Surrogate-model predictions

crystal  symmetry  system  functional  remark  result
bulk 2H-WS2  -  interstitial Cr atom, q = +3  ML-estimated HSE06  -  migration enthalpy 1.23 eV
quartz-type GeO2  -  Mg on the Ge sublattice directly beside an extra Ni atom between lattice sites  estimated HSE06  shallow levels aren't counted  energy of the 0/-1 transition below the conduction band bottom 1.61 eV
MgO  Fm-3m  substitutional F on the O site next to Sn substituting for Mg  surrogate HSE06  -  charge-conserving binding energy for F_O(+1) + Sn_Mg(0) → F_O–Sn_Mg(+1) 0.59 eV
Si  -  Cd_Si-V_Si pair with charge 0, diamond-cubic  estimated r2SCAN  -  migration barrier 1.87 eV
wurtzite AlN  -  Se_N substitutional defect with a single Zr atom replacing Al as its nearest neighbour  ML-predicted HSE06  shallow levels aren't counted  +2/+1 thermodynamic level below the CBM 2.04 eV
diamond-cubic Ge  Fd-3m  nearest-neighbor pair of Zn substituting for Ge and P at a Ge site  estimated HSE06  -  binding energy associated with P_Ge(+1) + Zn_Ge(-2) → P_Ge–Zn_Ge(-1) 0.9 eV
zinc-blende CdTe  -  molybdenum replacing a cadmium atom paired with substitutional zinc on the cadmium sublattice  estimated HSE06  -  complex binding energy, Mo_Cd(+1) + Zn_Cd(0) → Mo_Cd–Zn_Cd(+1) 0.05 eV
bulk 2H-MoS2  -  C at a S site next to an extra, interstitial Na atom  ML-HSE06  -  binding energy of the neutral pair 1.56 eV
HfZrO4  Pc  W occupying one Zr site with one La atom in place of a host Zr atom as its nearest neighbour, an ordered alloy  ML-estimated HSE06  -  binding energy (positive if they attract) (between neutral defects) 3.12 eV
θ-Al2O3  -  one Ta atom in place of a host Al atom immediately neighbouring substitutional Cd on the Al site  ML-predicted HSE06  shallow levels aren't counted  thermodynamic charge transition level (+1/0) from the valence band 4.53 eV
B3 AlAs  -  Ga on Al's site next to a vacancy of As  surrogate HSE06  -  binding energy (positive if they attract) (Ga_Al(0) + v_As(+1) → Ga_Al–v_As(+1)) 0.52 eV
rhombohedral LaAlO3  -  substitutional Y on the La site adjacent to one Sn atom in place of a host Al atom  ML-predicted HSE06  -  binding energy (positive if they attract) (between neutral defects) 0.08 eV
zircon (ZrSiO4)  -  single O vacancy immediately neighbouring Ti at a site normally held by Si  ML-estimated HSE06  -  binding energy (positive if they attract) (Ti_Si(0) + v_O(0) → Ti_Si–v_O(0)) 0.55 eV
zinc-blende GaP  F-43m  substitutional tungsten on the gallium sublattice beside aluminum substituting for gallium  surrogate HSE06  shallow levels aren't counted  transition level for +2/+1 relative to the VBM 0.55 eV
wurtzite GaN  -  Hf substituting for Ga directly beside Cu substituting for Ga  ML-HSE06  -  binding energy evaluated at the conduction band's bottom 1.08 eV
monoclinic HfO2  -  Lu substituting for Hf directly beside the O interstitial  ML-estimated HSE06  -  neutral-state association energy 1.04 eV
cubic scandium oxide  Ia3̄  vanadium interstitial defect next to a Nb substitutional on Sc  ML-HSE06  shallow levels aren't counted  transition level below conduction band (+3/+2) 2.45 eV
monoclinic ZrO2  -  interstitial nickel beside interstitial chromium  ML-HSE06  shallow levels aren't counted  position of the +6/+5 level above the VBM 0.49 eV
α-quartz SiO2  -  1NN complex of one F atom in an interstitial position with Se substituting for O  ML-predicted HSE06  -  pair binding energy at total charge +3 2.41 eV
anatase TiO2  -  N on O's site next to interstitial Cl  ML-HSE06  shallow levels aren't counted  position of the 0/-1 level above the VBM 3.01 eV
Si2N2O  Cmc21  one N atom in place of a host O atom in the first coordination shell of Te substituting for N  surrogate HSE06  -  binding energy (Fermi level at the valence band's top) 0.77 eV
C  Fd-3m  single Se atom replacing C and In on the C sublattice on neighbouring sites  ML-HSE06  -  charge-conserving binding energy for In_C(-1) + Se_C(+1) → In_C–Se_C(0) 1.1 eV
CuAu-I ordered InGaAs2  P-4m2  Nb_In-V_Ga complex, an ordered alloy  ML-estimated HSE06  -  binding energy (positive if they attract) (Nb_In(0) + v_Ga(-1) → Nb_In–v_Ga(-1)) 1.17 eV
beta-Ga2O3  -  As on O's site next to interstitial Li  estimated HSE06  shallow levels aren't counted  E(+6/+4) − E_VBM 0.73 eV